A fitted model's guesses for possibly hypothetical materials (not first-principles results)

Task: estimate the ML-r2SCAN+rVV10 result for amorphous La57Zr20Sr16Ti7 oxide (remark: a learned potential made the glass).
Answer: Young's modulus 83 GPa

Task: estimate the ML-r2SCAN+rVV10 result for P0.75Ti0.25O2.375 glass (remark: a learned potential made the glass).
Answer: Young's modulus 62 GPa

Task: estimate the ML-r2SCAN+rVV10 result for titanium aluminum oxynitride glass (Al/(Ti+Al) = 0.06, N/(N+O) = 0.33) (remark: a learned potential made the glass).
Answer: Young's modulus 158 GPa

Task: estimate the ML-r2SCAN+rVV10 result for Zn0.75W0.19Ge0.06O1.44 glass (remark: a learned potential made the glass).
Answer: Young's modulus 72 GPa

Task: estimate the ML-r2SCAN+rVV10 result for amorphous Ag53Zn39Ti8 oxide (remark: a learned potential made the glass).
Answer: Young's modulus 69 GPa

Task: estimate the ML-r2SCAN+rVV10 result for amorphous Si51B21Zr16Ca12 oxynitride with 26% N (remark: a learned potential made the glass).
Answer: Young's modulus 90 GPa

Q: What does ML-r2SCAN+rVV10 give for Zr0.23H0.77 glass (mass density 2.452 g cm⁻³) (remark: a learned potential made the glass)?
A: The Young's modulus is 193 GPa.

Task: estimate the ML-r2SCAN+rVV10 result for Al0.4C0.57H0.03 glass (mass density 2.014 g cm⁻³) (remark: a learned potential made the glass).
Answer: Young's modulus 143 GPa

Q: What does ML-r2SCAN+rVV10 give for Hf0.47Al0.33Zr0.2O1.835 glass (remark: a learned potential made the glass)?
A: The Young's modulus is 150 GPa.

Q: What does ML-r2SCAN+rVV10 give for amorphous Zn34Sn28In25Ga13 oxide (remark: a learned potential made the glass)?
A: The Young's modulus is 111 GPa.

Task: estimate the ML-r2SCAN+rVV10 result for amorphous S71Sn23Y6 oxide (remark: a learned potential made the glass).
Answer: Young's modulus 50.4 GPa

Q: What does ML-r2SCAN+rVV10 give for Si0.1Sb0.24Se0.54S0.12 glass (remark: a learned potential made the glass)?
A: The Young's modulus is 16.3 GPa.

Task: estimate the ML-r2SCAN+rVV10 result for Ge0.27Se0.67S0.06 glass (remark: a learned potential made the glass).
Answer: Young's modulus 13.3 GPa

Q: What does ML-r2SCAN+rVV10 give for W0.87Al0.13O2.8 glass (remark: a learned potential made the glass)?
A: The Young's modulus is 38.4 GPa.

Q: What does ML-r2SCAN+rVV10 give for amorphous B75Al13Zr9Si3 oxynitride with 38% N (remark: a learned potential made the glass)?
A: The Young's modulus is 85 GPa.

Q: What does ML-r2SCAN+rVV10 give for Nb0.82Hf0.11Si0.07O2.41 glass (remark: a learned potential made the glass)?
A: The Young's modulus is 70 GPa.